# Approximate values from a learned model (not first-principles results)

We ran ML-r2SCAN+D4 on the (1-10) surface of As4Se10 in P-1 and found that its surface energy is 0.15 J/m2. We ran ML-r2SCAN+rVV10 on amorphous Si77Mg17Fe6 oxide (remark: a learned potential made the glass) and found that its Young's modulus is 72 GPa. When (NH4)2LiGaF6 in Fm-3m is calculated with ML-r²SCAN, the electronic permittivity by r2SCAN is 2.10. We ran ML-r2SCAN+rVV10 with HSE06 band edges on the Cd (0001)/monoclinic tungsten trioxide-structured WO3 (010) interface and found that its electron barrier is 0.10 eV.